Surrogate-model predictions

[ML-predicted r2SCAN+rVV10] F-43m BN(110) on R-3m NiBr2(0001): work of separation = 0.28 J/m²
[ML-predicted r2SCAN+rVV10] PtSn₂(111) on top of Al(110): work of separation = 1.49 J/m²
[ML-predicted r2SCAN+rVV10] AlTi₄N₃(0001) on top of Rb₂PtC₂(11-20) (remark: this method failed a lab check: work of separation): work of separation = 1.57 J/m²
[ML-predicted r2SCAN+rVV10] Sr₂Nb₂O₇(010) on top of SrHfO₃(001): work of separation = 1.22 J/m²
[ML-predicted r2SCAN+rVV10] Pnma TcP3(100) on I4/mmm Ca4As2O(001): work of separation = 0.87 J/m²
[ML-predicted r2SCAN+rVV10] Bi₂GeTe₄(0001) on top of NaLuS₂(0001): work of separation = 0.33 J/m²
[ML-predicted r2SCAN+rVV10] WB(001) on top of LuNbO₄(110) (remark: this method failed a lab check: work of separation): work of separation = 1.03 J/m²
[ML-predicted r2SCAN+rVV10] Al3Sc(111) on Nb-ended Nb2AlC(0001) (211 MAX structure) (remark: this method has passed no lab check, and failed one on pairs that react): work of separation = 3.93 J/m²
[ML-predicted r2SCAN+rVV10] AlP(100) on top of GaAs(100): work of separation = 2.3 J/m²
[ML-predicted r2SCAN+rVV10] Ta(110) on top of MgAg(110): work of separation = 3.29 J/m²
[ML-predicted r2SCAN+rVV10] Ca₄Sb₂O(001) on top of Sr₄P₂O(001): work of separation = 1.17 J/m²
[ML-predicted r2SCAN+rVV10] FeRh(110) on top of Pd₇Se₄(010): work of separation = 2.9 J/m²
[ML-predicted r2SCAN+rVV10] Ti₅Al₂C₃(0001) on top of BeO(10-10) (remark: this method failed a lab check: work of separation): work of separation = 1.81 J/m²
[ML-predicted r2SCAN+rVV10] P6/mmm TiB2(0001) on P2/c InTaO4(110) (remark: this method failed a lab check: work of separation): work of separation = 3.43 J/m²
[ML-predicted r2SCAN+rVV10] Co₂Al₉(101) on top of TiH₂(101): work of separation = 2.35 J/m²
[ML-predicted r2SCAN+rVV10] I4/mcm Ta2Si(101) on Pna21 BiInO3(010) (remark: this method failed a lab check: work of separation): work of separation = 2.76 J/m²
[ML-predicted r2SCAN+rVV10] SrO(100) on top of YScO₃(110): work of separation = 0.83 J/m²
[ML-predicted r2SCAN+rVV10] Pnma CoB(001) on Pnma GdGaO3(110) (remark: this method failed a lab check: work of separation): work of separation = 2.02 J/m²
[ML-predicted r2SCAN+rVV10] Sn(100) on top of BaTiSi₃O₉(0001) (remark: this method failed a lab check: work of separation): work of separation = 0.99 J/m²
[ML-predicted r2SCAN+rVV10] Pbcn V2C(010) on Im-3m W(110): work of separation = 5.21 J/m²
[ML-predicted r2SCAN+rVV10] ScAl₃(111) on top of SrMg₂N₂(0001) (remark: this method failed a lab check: work of separation): work of separation = 1.2 J/m²
[ML-predicted r2SCAN+rVV10] Fd-3m ZrMo2(100) on Pm-3m ScPt3(100): work of separation = 5.08 J/m²
[ML-predicted r2SCAN+rVV10] TbHg(110) on top of GeSe(001) (remark: this method failed a lab check: work of separation): work of separation = 1.76 J/m²
[ML-predicted r2SCAN+rVV10] PrHg(110) on top of ScPt(110): work of separation = 1.96 J/m²